Machine-learning estimates, not calculations

formula; symmetry; system; theory; remark; result
zircon-type HfSiO4; -; Si on Hf's site next to W on Hf's site; ML-estimated HSE06; shallow levels aren't counted; ε(+2/+1) referenced to the valence band edge 2.99 eV
crystalline InGaZnO4, with Ga and Zn ordered in rows; -; Fe on Zn's site next to Ga on Zn's site; ML-estimated HSE06; shallow levels aren't counted; thermodynamic +2/+1 level above the valence band 1.76 eV
hexagonal BN; -; substitutional Si on the B site in the first coordination shell of an interstitial Fe atom; ML-HSE06; shallow levels aren't counted; position of the 0/-1 level above the VBM 4.44 eV
β-Si3N4; -; Al on Si's site next to Sn on Si's site; ML-HSE06; shallow levels aren't counted; transition level above valence band (-1/-3) 4.64 eV
alpha-quartz SiO2; P3221; iron on the silicon site paired with yttrium at a silicon site; ML-predicted HSE06; shallow levels aren't counted; thermodynamic +2/+1 level above the valence band 0.19 eV
HfZrO4; Pc; P_O-Zn_Zr complex, an ordered alloy; surrogate HSE06; shallow levels aren't counted; transition level above valence band (+6/+5) 0.38 eV
4H-SiC; -; Al on the Si sublattice directly beside the K-on-Si substitution; ML-predicted HSE06; shallow levels aren't counted; 0/-1 level, VBM-referenced 1.13 eV
monoclinic ZrO2; -; cadmium replacing a zirconium atom next to an extra, interstitial carbon atom; surrogate HSE06; shallow levels aren't counted; location of ε(-3/-4) above the valence band edge 4.17 eV
HfO2; Pca21; substitutional Si on the Hf sublattice beside Sc substituting for Hf; ML-estimated HSE06; shallow levels aren't counted; transition level above valence band (-1/-2) 5.1 eV
zinc-blende ZnS; -; F on the S site beside C replacing a Zn atom; surrogate HSE06; shallow levels aren't counted; thermodynamic -1/-2 level above the valence band 3.03 eV
α-Al2O3; -; nearest-neighbour configuration of a single Li interstitial and the Ni_i defect; ML-estimated HSE06; shallow levels aren't counted; transition level above valence band (+2/+1) 3.86 eV
B1 MgO; -; 1NN complex of substitutional In on the Mg site with an interstitial Cr atom; surrogate HSE06; shallow levels aren't counted; transition level above valence band (0/-1) 6.39 eV
wurtzite GaN; -; Fe on the Ga sublattice directly beside one Mn atom in place of a host Ga atom; ML-predicted HSE06; shallow levels aren't counted; 0/-1 charge-state transition energy above the VBM 1.59 eV
rhombohedral LaAlO3; -; Nb_Al substitution beside a Be_La substitution; ML-estimated HSE06; shallow levels aren't counted; (+2/+1) level measured from the valence band maximum 0.38 eV
zinc-blende AlAs; -; nearest-neighbour pair of the Na-on-Al substitution and the Sr-on-Al substitution; ML-HSE06; shallow levels aren't counted; thermodynamic -2/-3 level above the valence band 1.28 eV
tetragonal SrTiO3; -; vacant Ti site and Ag occupying one Ti site on neighbouring sites; ML-estimated HSE06; shallow levels aren't counted; transition level above valence band (-5/-7) 1.69 eV
bixbyite In2O3; Ia-3; N_i defect and substitutional Zn on the In site on neighbouring sites; ML-predicted HSE06; shallow levels aren't counted; +2/+1 charge-state transition energy above the VBM 0.96 eV
2H-WS2; P63/mmc; complex of beryllium on the tungsten site and titanium replacing a tungsten atom; ML-HSE06; shallow levels aren't counted; position of the -2/-3 level above the VBM 1.33 eV
cubic Sc2O3; Ia-3; N_O-Co_i pair; ML-HSE06; shallow levels aren't counted; transition level for 0/-1 relative to the VBM 5.11 eV
alpha-quartz GeO2; -; Cl atom at an interstitial site beside substitutional Al on the Ge sublattice; ML-HSE06; shallow levels aren't counted; 0/-1 level relative to the VBM 4.41 eV
silicon; -; Pt_Si-Ni_i pair; estimated HSE06; shallow levels aren't counted; +1/0 level, VBM-referenced 0.25 eV
diamond-cubic Ge; Fd-3m; Sb_Ge-Se_Ge pair; surrogate HSE06; shallow levels aren't counted; +2/+1 ionization level above the VBM 0.26 eV
cubic diamond (C); -; substitutional oxygen on the carbon sublattice next to an extra, interstitial manganese atom; surrogate HSE06; shallow levels aren't counted; transition level above valence band (0/-1) 3.78 eV
zinc-blende SiGe; -; one H atom in an interstitial position in the first coordination shell of S substituting for Ge, an ordered alloy; estimated HSE06; shallow levels aren't counted; (0/-1) level measured from the valence band maximum 1.05 eV
2H-WSe2; P63/mmc; first-neighbour pair formed by a single O atom replacing Se and a single Hf atom replacing W; ML-HSE06; shallow levels aren't counted; -1/-2 thermodynamic level (from VBM) 0.64 eV
wurtzite AlN; -; first-neighbour pair formed by W on the Al sublattice and P on the Al sublattice; estimated HSE06; shallow levels aren't counted; E(-1/-2) − E_VBM 4.95 eV
sinoite (Si2N2O); -; one P atom in place of a host Si atom and a single I atom replacing N on neighbouring sites; surrogate HSE06; shallow levels aren't counted; ε(+1/-1) − E_V 4.35 eV
zinc-blende GaSb; F-43m; nearest-neighbor pair of an extra, interstitial Ni atom and Fe in place of one Ga atom; ML-predicted HSE06; shallow levels aren't counted; ε(0/-1) above the valence band maximum 0.07 eV
wurtzite ZnO; -; tin replacing a zinc atom beside a selenium atom occupying an oxygen site; ML-predicted HSE06; shallow levels aren't counted; +1/0 level, VBM-referenced 2.51 eV
zinc-blende ZnSe; -; Be replacing a Zn atom next to a V_Zn vacancy; ML-estimated HSE06; shallow levels aren't counted; thermodynamic charge transition level (-1/-2) from the valence band 0.8 eV
rutile TiO2; P42/mnm; Al_Ti substitution next to P in place of one Ti atom; ML-HSE06; shallow levels aren't counted; +2/0 level, VBM-referenced 0.39 eV